Rough figures, taken from calculations and perturbed at random.

Using approximate r²SCAN+rVV10 with HSE06 band edges, we find that the hole barrier height for fluorite-type nickel disilicide (110)/α-NdB3O6 (10-1) (remark: this method failed a lab check: a barrier's change between two metals on one substrate; 4f levels left out) is 3.72 eV.
The predicted hole barrier height for a Ti3Au contact to c-BN (110) (remark: this method failed its lab check), using approximate r²SCAN with HSE06 band edges, is about 2.2 eV.
In approximate r²SCAN+rVV10 with HSE06 band edges, the hole barrier height associated with Cmcm CaTi2O4(001) on P213 RuSi(100) (remark: this method failed a lab check: a barrier's change between two metals on one substrate) is 0.4 eV.
With exchange and correlation described by approximate r²SCAN+rVV10 with HSE06 band edges, the hole barrier height for rhombohedral bismuth (0001)/trigonal CaMg2As2 (0001) (remark: this method failed a lab check: a barrier's change between two metals on one substrate) is 0.4 eV.
Density functional theory with approximate r²SCAN with HSE06 band edges puts the hole barrier height for a TiIr contact to cadmium selenide (000-1) (remark: this method failed its lab check) at 1.1 eV.
